# ML estimates for materials that may not exist (not calculations)

Calculations on C8H6N4 (space group P-1) with ML-DFT (r2SCAN) yield a mean lattice thermal conductivity with one isotope of each element at 300 K by the Boltzmann equation in r2SCAN of 2.36 W/(m K).
With ML-r2SCAN+rVV10, we obtain for monoclinic AgTaBa<sub>3</sub>Cs<sub>2</sub>TeS<sub>9</sub> (space group Cm) (calculated at 300 K) an isotopically pure lattice thermal conductivity of 0.41 W/(m K).
Calculations on tetragonal Al<sub>2</sub>YCuTe<sub>4</sub> (space group I-42m) (calculated at 300 K) with ML-r2SCAN+rVV10 yield an isotopically pure lattice thermal conductivity of 1.89 W/(m K).
With ML-DFT (r2SCAN), we obtain for PbFCl-type HoSF a mean lattice thermal conductivity with one isotope of each element at 300 K by the Boltzmann equation in r2SCAN of 5.1 W/(m K).